| compound | space group | system | functional | electron work function [eV] |
|---|---|---|---|---|
| LaCo3Si2 | Imma | (110) surface | ML-DFT-r2SCAN | 3.49 |
| V2Ir3Cl (vanadium iridium chloride) | I-4m2 | (001) surface plane | ML-DFT-PBEsol | 4.83 |